CuSn2(PO4)2 (P-1) by ML-r2SCAN+U -> vibrational Helmholtz energy A_vib at 298 K 51 meV per atom
PrAgIn3 (I4mm) by ML-r2SCAN -> vibrational Helmholtz energy A_vib at 298 K -63 meV per atom
KZn2CuF7 (P-1) by ML-r2SCAN -> vibrational Helmholtz energy A_vib at 298 K 3 meV per atom
SrBi2(P2O7)2 (P-1) by ML-r2SCAN+U -> vibrational Helmholtz energy A_vib at 298 K 58 meV per atom
Ba7Ge(CO3)6 (R-3) by ML-r2SCAN -> vibrational Helmholtz energy A_vib at 298 K 46 meV per atom
SbMgBO5 (P2_1/c) by ML-r2SCAN -> vibrational Helmholtz energy A_vib at 298 K 77 meV per atom
NPO4 (Pnma) by ML-r2SCAN+rVV10 -> vibrational Helmholtz energy A_vib at 298 K 89 meV per atom
Co3Te4O10Br2 (C2/m) by ML-r2SCAN+U -> vibrational Helmholtz energy A_vib at 298 K 15 meV per atom
YTe6S8 (R-3) by ML-r2SCAN -> vibrational Helmholtz energy A_vib at 298 K -36 meV per atom
Zr8Co7AgB3C4 (I4/m) by ML-r2SCAN -> vibrational Helmholtz energy A_vib at 298 K 22 meV per atom
BaAs2O6 (P6_3/mcm) by ML-r2SCAN -> vibrational Helmholtz energy A_vib at 298 K 53 meV per atom
Tl4V2O7 (P-3m1) by ML-r2SCAN -> vibrational Helmholtz energy A_vib at 298 K -10 meV per atom
Rb2HfF6 (P-62m) by ML-r2SCAN -> vibrational Helmholtz energy A_vib at 298 K -6 meV per atom
Ti2Mn3Co3Cu6Te16 (P6_3mc) by ML-r2SCAN -> vibrational Helmholtz energy A_vib at 298 K -45 meV per atom
Pt5P3 (C2/c) by ML-r2SCAN -> vibrational Helmholtz energy A_vib at 298 K -23 meV per atom
AgBi6O4(PO4)4 (I222) by ML-r2SCAN -> vibrational Helmholtz energy A_vib at 298 K 38 meV per atom
Ag2CoInSe4 (I-4) by ML-r2SCAN -> vibrational Helmholtz energy A_vib at 298 K -53 meV per atom
PaAu2Sn (I4/mmm) by ML-r2SCAN -> vibrational Helmholtz energy A_vib at 298 K -84 meV per atom
Sb2GeO4Te (Pbcm) by ML-r2SCAN+U -> vibrational Helmholtz energy A_vib at 298 K 12 meV per atom
CuIn3P2Se2 (P-4m2) by ML-r2SCAN -> vibrational Helmholtz energy A_vib at 298 K -28 meV per atom
K4HgCl6 (R-3c) by ML-r2SCAN+rVV10 -> vibrational Helmholtz energy A_vib at 298 K -49 meV per atom
Mg2Pb (Fm-3m) by ML-r2SCAN -> vibrational Helmholtz energy A_vib at 298 K -33 meV per atom
Sr3Ca3Cd5Sb8P2 (P3m1) by ML-r2SCAN+rVV10 -> vibrational Helmholtz energy A_vib at 298 K -51 meV per atom
Pd15AuBi4 (P4/mmm) by ML-r2SCAN -> vibrational Helmholtz energy A_vib at 298 K -53 meV per atom
NaLiThSe3 (Cmcm) by ML-r2SCAN+rVV10 -> vibrational Helmholtz energy A_vib at 298 K -34 meV per atom
CdGa4Sb4S (R3m) by ML-r2SCAN+rVV10 -> vibrational Helmholtz energy A_vib at 298 K -36 meV per atom
TaOF3 (Cmcm) by ML-r2SCAN+rVV10 -> vibrational Helmholtz energy A_vib at 298 K 25 meV per atom
Rb3Sc2NpS6 (C2/m) by ML-r2SCAN -> vibrational Helmholtz energy A_vib at 298 K -23 meV per atom
Ta5S8 (C2/m) by ML-r2SCAN -> vibrational Helmholtz energy A_vib at 298 K 4 meV per atom
FrCs7Pb4S12 (C2/m) by ML-r2SCAN+rVV10 -> vibrational Helmholtz energy A_vib at 298 K -61 meV per atom
Na3LaS6O15 (Ibam) by ML-r2SCAN -> vibrational Helmholtz energy A_vib at 298 K 46 meV per atom
Sr2SiB2O7 (P-42_1m) by ML-r2SCAN -> vibrational Helmholtz energy A_vib at 298 K 77 meV per atom